# Estimates from a network trained on simulations for materials that may not exist

crystal; space group; system; functional; remark; result
Fm-3m lithium fluoride (100)/R-3 Y₆WO₁₂(11-20); -; -; ML-r2SCAN+rVV10; this method failed a lab check; work of separation 0.70 J/m²
Li₅AlS₄; Pnma; -; ML-HSE; -; electronic permittivity 3.72
sodium(110) deposited on Sn-ended titanium tin carbide (0001); -; -; ML-r2SCAN+rVV10; this method failed a lab check; work of separation 1.42 J/m²
Rb2CuNi2S4; Fmmm; -; ML-r2SCAN+rVV10; -; electron effective mass 1.87 electron masses
YIr–InAlAs₂(001) interface; -; -; ML-r2SCAN with HSE06 band edges; this method failed a lab check; electron barrier 0.26 eV
AgIn₇Nb₈F₄₈; R-3; -; ML-r²SCAN; -; electron effective mass 25.2 electron masses
RhMo/a-HfO₂ interface; -; -; ML-r²SCAN; a learned potential made the glass; unrelaxed work of separation 2.41 J/m²
Sr₉Ge₄O; I4/m; -; ML-r²SCAN; -; static dielectric constant 33.7
Fm-3m dysprosium dihydride (111) contact on F-43m silicon carbide (110); -; -; ML-r2SCAN+rVV10 with HSE06 band edges; "this method failed a lab check; 4f levels left out"; electron barrier 0.64 eV
Si–Y–Ta–O–N glass (17.3 at.% Si, 10.5 at.% Y, 8.3 at.% Ta, 49.2 at.% O and 14.7 at.% N); -; -; ML-r²SCAN; a learned potential made the glass; formation energy -2.70 eV/atom
Ca2Si; Pnma; C on Si's site; ML-DD-RSH-CAM; further charges may be stable; transition level above valence band (+1/0) 0.25 eV
LaAl2; R-3m; -; ML-r²SCAN; -; mean linear thermal expansion at 300 K 11.1 ppm/K
MgTe₀.₃₇₅Se₀.₆₂₅–In₀.₃₁₂₅Al₀.₁₈₇₅Ga₀.₅P heterointerface on In₀.₃₁₂₅Al₀.₆₈₇₅As(001); -; -; ML-HSE06+SOC; this method failed a lab check; hole barrier from the first layer into the second -0.46 eV
Y₂SnTe₄; C2/m; -; ML-r2SCAN+rVV10; without LO-TO splitting; highest zone-center phonon 177 cm⁻¹
Ir₂Al₅; P6₃/mmc; -; ML-r²SCAN; -; plasma frequency 2.65 eV
Mg₂Cr₃N₅; Cmc2₁; neutral vacant nitrogen site, N-rich; ML-r²SCAN; -; formation energy 1.91 eV
Y₁₁Al₂₀CrO₄₈; F222; (010)-oriented surface; ML-r²SCAN; -; ionization energy 5.18 eV
amorphous Mg49Si23Se28; -; -; ML-r²SCAN; a learned potential made the glass; static dielectric constant 12.3
LaRh₂–silicon(001) interface, with segregated Al; -; -; ML-r2SCAN with HSE06 band edges; this method failed a lab check; electron barrier 0.53 eV
cadmium(0001) deposited on beryllium oxide (11−20); -; -; ML-r2SCAN+rVV10; this method failed a lab check; work of separation 0.39 J/m²
Th₄B₃; C2/c; (11-1)-oriented surface; an ML model of the study of adsorption in HSE06 (starting from r2SCAN's structures); -; adsorption energy of H by HSE06 -1.02 eV
Ge₂As₂Se₅; P-3m1; oxygen at an interstitial site; an ML model of the study of a defect (r2SCAN+rVV10, against HSE06's band edges); further charges may be stable; defect's formation energy in mid-gap, under the growth that favours it 0.72 eV
BiAlTeO₆; P312; -; ML-r2SCAN+rVV10; -; formation energy -1.90 eV per atom
Hf₂RhIrAs₂; Pm; substitutional tellurium impurity at the arsenic site, in the growth that favours it most; ML-r2SCAN with HSE06 band edges; further charges may be stable; formation energy with Fermi level in mid gap 0.25 eV
Li₃La₃HfZr₂S₁₂; Imma; -; ML-r²SCAN; -; hole mass 1.06 m_e
tantalum nitride (100)/1L-GaS; -; -; ML-r2SCAN+rVV10; -; unrelaxed work of separation 2.09 J/m²
Zn₂₂.₇Ti₁₀.₉W₅.₅O₆₀.₉ glass; -; -; ML-r2SCAN with HSE06's shift; "a learned potential made the glass; this method failed a lab check"; estimated Tauc gap 3.95 eV
CsAlTiO4; Pna21; -; ML-r²SCAN; -; static dielectric constant 8.0
BaMnO₂Cl; Cmcm; -; ML-r2SCAN+U; -; hole mass 5.8 m_e
Al₂GeO₄F₂; Pnma; -; ML-r²SCAN; without LO-TO splitting; highest zone-center phonon 890 cm⁻¹
Gd₁₂CoOsO₁₈; P4mm; -; ML-r²SCAN; -; estimated band gap 0.32 eV
Si–Al–O–N glass (33.5 at.% Si, 4.6 at.% Al, 38.4 at.% O and 23.6 at.% N); -; -; an ML model of a learned potential; -; density 2.65 g/cm³